Formula, Space group, Case, Functional, Remark, Result
Mg3CaO4, Pmn21, -, ML-r2SCAN+rVV10, -, mean lattice thermal conductivity with one isotope of each element at 300 K by the Boltzmann equation in r2SCAN 25.0 W/(m K)
Tl3Ba2PaSe6, C2/m, -, ML-r2SCAN+rVV10, -, hole mass 0.74 m_e
TiCaS6, C2/m, N on S's site, ML-HSE, further charges may be stable, transition level above valence band (0/-1) 0.75 eV
Zr2SiN, P63/mmc, "neutral vacancy on the N sublattice, N-rich conditions", ML-r²SCAN, -, defect formation energy 4.05 eV
Sr2Ga8Si5O24, C2/c, (110) surface, ML-r²SCAN, -, surface energy 1.18 J/m²
CdCr2Se3S, Imm2, "Cl on S's site, in the growth that favours it most", ML-r2SCAN with HSE06 band edges, further charges may be stable, formation energy with Fermi level in mid gap 0.28 eV
PaFe5Sb6Pd4, P42/mnm, (001) slab, an ML model of the study of adsorption in HSE06 (starting from r2SCAN+rVV10's structures), -, adsorption energy of CO by HSE06 -0.91 eV
Sb20Ge68Te12 glass, -, -, ML-r2SCAN+rVV10, a learned potential made the glass, Young's modulus 52.7 GPa